Output of a DFT surrogate for known or invented materials (not simulated directly)

ML-HSE predicts that Li(Mg) in Ba2MgIn2P4 (C2/m) (remark: further charges may be stable) has a transition level above valence band (0/-1) of 0.01 eV.
ML-r²SCAN gives the Sr2ScAlS5(100) surface (Cmc2_1) an ionization potential of 5.31 eV.
ML-r²SCAN+U predicts that Mg24ZnCd3Ni3PbO32 (I4/mmm) has an electron effective mass of 0.74 m_e.
ML-r²SCAN gives the (10-10) surface of HfTiZnN (P63mc) a surface energy of 1.69 J/m2.